Formula & Space group & Case & Theory & Remark & Result \\
\hline
Ti/GaP(001) contact & - & - & ML-r2SCAN & - & interface energy -1.68 J/m² \\
WS$_2$ monolayer–a-Si$_{0.7}$Cu$_{0.3}$O$_{1.7}$ interface & - & - & ML-r²SCAN with hybrid band edges & a learned potential made the glass; this method failed a lab check & electron barrier 1.60 eV \\
Cu$_9$As$_3$Pd$_2$RhSe$_{14}$ & P4/mmm & (001) slab & ML-r2SCAN & - & adsorption energy of O by r2SCAN 1.69 eV \\
PbTl$_6$Br$_8$ & R-3 & - & ML-r²SCAN+rVV10 & - & electron effective mass 0.86 m_e \\
Cmcm VB(001) on Cmcm ScGe(010) & - & - & ML-r²SCAN+rVV10 & this method failed a lab check & work of separation 3.22 J/m² \\
FePt2 & I4/mmm & neutral Fe vacancy, Fe-rich & ML-r2SCAN & - & formation energy 1.66 eV \\
melt-quenched amorphous 41.8La$_2$O$_3$-58.2PbO (mol%) & - & - & ML-r²SCAN with HSE06's shift & a learned potential made the glass; this method failed a lab check & estimated Tauc gap 2.79 eV \\
SrTe & Fm-3m & hydrogen at an interstitial site (H$_{\mathrm{i}}$) & ML-r²SCAN with HSE06 band edges & further charges may be stable & transition level above valence band (+1/0) 1.18 eV \\
MgSmLaBaO$_5$ & Cmmm & - & ML-HSE06 & 4f levels left out & estimated band gap 4.41 eV \\
Hf(0001) on a TeO$_2$(101) substrate & - & - & ML-r²SCAN+rVV10 & this method failed a lab check & work of separation 5.72 J/m² \\
Fm-3m PaN(111) on Fd-3m ZnAl2S4(100) & - & - & ML-r²SCAN+rVV10 with HSE06 band edges & this method failed a lab check & electron barrier 0.80 eV \\
LaRh2As2 & P4/nmm & - & ML-r2SCAN & - & formation energy -1.06 eV/atom \\